Provenance: each value below was estimated by a machine-learned model emulating the named method, and none was calculated or measured. Some random noise has been added.

We report the ML-predicted HSE06 binding energy (positive if they attract) (between neutral defects) for Cl on a lattice site paired with Cr on a lattice site (Cl_Ge–Cr_Ge) in Ge as 1.98 eV.
For diamond-cubic germanium (Fd-3m, No. 227) containing one Pd atom in an interstitial position attached to the B4V complex, we find the ML-predicted HSE06 incremental binding energy (separate cluster and interstitial minus the combined complex, all neutral) to be 2.4 eV.
The ML-predicted HSE06 interstitial detachment energy (cost of moving the added interstitial far from the cluster, all species neutral) for Cl at an interstitial site added to a monovacancy with one Sn substituted in its first shell in diamond cubic Si (Fd-3m) is 2.4 eV.
The table lists the ML-predicted HSE06 total binding energy (fully separated minus clustered, neutral charge states throughout) for a single Mg2PV defect in diamond cubic elemental silicon as about 5.6 eV.
Our ML-predicted HSE06 estimate of the capture energy (drop in energy on adding one neutral interstitial to the neutral cluster) for the defect in diamond-cubic germanium (Fd-3m) made by adding the Cl interstitial to a vacancy whose nearest neighbours include three P is 2.9 eV.
Going by ML-predicted HSE06, the interstitial binding energy (relative to the existing neutral cluster and a distant neutral interstitial, positive if bound) for a cluster of one Ga substituted next to a vacancy in germanium after capturing the Hf interstitial should be about 2.4 eV.
ML-predicted HSE06 trap binding energy (last interstitial only, all species neutral, positive if trapped) for the complex formed when interstitial vanadium joins a vacancy decorated with four Sb on adjacent substitutional sites in diamond-cubic Ge (Fd-3m): about 1.5 eV.
We consider B in an interstitial position paired with a Sb substitutional in diamond-cubic germanium (Fd-3m), for which the ML-predicted HSE06 pairing energy for neutral pair from neutral constituents (> 0 is attractive) is 0.77 eV.
We report the ML-predicted HSE06 binding energy E_b (positive means attraction) for neutral pair from neutral constituents for the complex formed by a Fe interstitial and a substitutional Mg dopant in Si as 1.9 eV.
Density functional theory with ML-predicted HSE06 puts the complex binding energy for neutral defects (positive = bound) for the Ru–Ta complex (Ru_i–Ta_i) in α-germanium at 1.6 eV.
Estimated binding energy (positive if they attract) (between neutral defects) for a Zr_Si-Mo_Si pair in Si-I (ML-predicted HSE06): about 2.3 eV.
The ML-predicted HSE06 value of the pairing energy (positive means attraction) for neutral pair from neutral constituents for Bi on Si's site next to Nb on Ge's site in zinc-blende SiGe (F-43m, an ordered alloy) is 1.65 eV.
In ML-predicted HSE06, the total binding energy associated with a vacancy whose nearest neighbours include two Mg and one Be in Ge (remark: all defects neutral) is 2.9 eV.
